Surrogate-model predictions

zinc-blende GaAs (F-43m), Ti-on-Ga substitution and substitutional N on the As site side by side by ML-HSE06 (remark: shallow levels aren't counted) → +1/0 level relative to the VBM 0.4 eV
ZnTe (F-43m), In replacing a Zn atom paired with a C interstitial by ML-estimated HSE06 (remark: shallow levels aren't counted) → charge transition level (0/-1) below the conduction band minimum 1.1 eV
monoclinic ZrO2 (P21/c), yttrium in place of one zirconium atom next to an extra, interstitial iron atom by ML-estimated HSE06 (remark: shallow levels aren't counted) → E(+1/0) − E_VBM 2.47 eV
zinc-blende SiGe, P_Ge-S_Ge pair, an ordered alloy by estimated HSE06 → binding energy (positive if they attract) (P_Ge(+1) + S_Ge(+1) → P_Ge–S_Ge(+2)) -0.12 eV
romarchite (SnO), Si on O's site next to interstitial Cl by ML-HSE06 → binding energy when E_F lies at the valence band's top 0.88 eV
wurtzite GaN, Nb atom occupying a Ga site next to interstitial Be by ML-HSE06 (remark: shallow levels aren't counted) → transition level above valence band (+1/0) 3.2 eV
crystalline InGaZnO4, with Ga and Zn ordered in rows, As_Zn-V_O pair by ML-HSE06 → binding energy, neutral complex from neutral partners 0.71 eV
bixbyite Y2O3, -1 state of interstitial Cl atoms by ML-predicted HSE06 → kinetic barrier to long-range diffusion 1.64 eV
zinc-blende GaSb (F-43m), Se on the Sb sublattice as a nearest neighbour of an interstitial Be atom by ML-HSE06 → E_B (neutral) 0.47 eV
silicon, Be on the Si sublattice next to Na at a site normally held by Si by ML-predicted HSE06 → binding energy (Fermi level at the valence band's top) 2 eV
molybdenite (MoS2) (P63/mmc), first-neighbour pair formed by Nb substituting for Mo and a single Ta atom replacing Mo by ML-predicted HSE06 (remark: shallow levels aren't counted) → ε(-1/-2) above the valence band maximum 0.36 eV
baddeleyite-type HfO2, Ta substituting for Hf and an interstitial Co atom side by side by ML-HSE06 (remark: shallow levels aren't counted) → +3/+2 charge-state transition energy above the VBM 2.47 eV